Estimates, from a fitted model

# ML-estimated band-gap energy [eV]; ML-estimated shear modulus [GPa]; ML-estimated melting temperature T_m [kelvins]; ML-estimated formation enthalpy [eV/atom]
Lu2CoFeO6 | 1.51, 84, 1900, -2.7
Sr4B3AgS9 | 2.89, 21.6, 1200, -1.4
Sr0.1Ba1.9ScTaO6 | 4.41, 101, 2800, -3.6
Na4Mg4Si19 | 0.84, 30.0, 1000, -0.04
Rb0.1Cs0.9PbI3 | 1.85, 6.4, 750, -1.1
Sn2SbO1.61Se0.39I3 (space group Cmcm) | 1.60, 10.9, 700, -0.8
TbSO4Cl | 6.41, 25.5, 1200, -2.5
Fe3BTeO9 | 2.26, 67, 1400, -1.7
K2SrSnS4 | 3.19, 13.5, 1300, -1.4
Ba16H22Br6F2O2Ge | 2.76, 17.4, 1100, -1.4
Cs0.9K0.1Ca2Nb3O10 | 3.53, 52, 1700, -3.0
Ta0.5Nb1.5Tl4S11 | 1.72, 10.5, 910, -0.58
WS1.5O0.5 | 1.96, 48.0, 1600, -1.1
Rb2Te2IBr5 | 1.81, 6.5, 650, -1.0
Rb2Cd3B16S14O14 | 3.89, 16.6, 880, -1.6
Sr0.3Ba0.7LiBi | 0.54, 22.5, 1300, -0.9